Properties predicted by machine learning for real and hypothetical materials (not calculations):

We ran ML-HSE06 on the (10-14) rhombohedral AgCoF3 surface in R-3c, #167 (from the bulk band edges) and found that its VBM depth below vacuum is 7.2 eV.

We ran ML-HSE06 with spin–orbit coupling on the In0.1875Al0.0625Ga0.75As/GaAs0.125P0.625Sb0.25 heterojunction (substrate: GaP0.875Sb0.125(110)) (remark: this method failed a lab check) and found that its VBO (In0.1875Al0.0625Ga0.75As − GaAs0.125P0.625Sb0.25) is 0.0 eV.

We ran ML-r²SCAN+rVV10 on the (110) cubic ordered In0.75Ga0.25Sb surface in P-43m, #215 and found that its surface energy σ is 0.6 J m-2.

When YS3 in Cmcm is calculated with ML-PBEsol with spin–orbit coupling, the ρ(300 K) is 20 μΩ-cm.

When O vacancy hopping in monoclinic SrMgInClO3 in C2, #5 (ion charge: -2, path: the easiest) is calculated with ML-HSE06 on a learned potential's paths, the migration energy barrier is 0.6 eV.

When the Au3Mn–amorphous ZrO2 interface is calculated with ML-r2SCAN (remark: a learned potential made the glass; this method failed a lab check), the effective work function is 4.6 eV.

When the (10-10) hexagonal KNb12Al2H9 surface in P63/mmc, #194 is calculated with ML-RPBE, the ΔE_O (RPBE) is -2.1 eV.

When ZnF2(110) (P42/mnm) covered by CaTiO3(001) (Pnma) is calculated with ML-r²SCAN+rVV10 with HSE06 band edges, the VBO (CaTiO3 − ZnF2) is 1.3 eV.

When MnRhIr6 in P4/mmm is calculated with ML-HSE06, the estimated band gap is 0.0 eV.

We ran ML-r²SCAN+rVV10 on trigonal HgGeS in P3m1, #156 (remark: without LO-TO splitting) and found that its highest optical phonon frequency at Γ is 370 cm-1.

We ran ML-r2SCAN on tetragonal Ti2IrMg2 in I4/mmm, #139 and found that its bulk elastic modulus is 89 GPa.

We ran ML-r2SCAN on the (103) orthorhombic LaFe2Al5 surface in Immm, #71 and found that its ΔE_F* (r2SCAN) is -1.9 eV.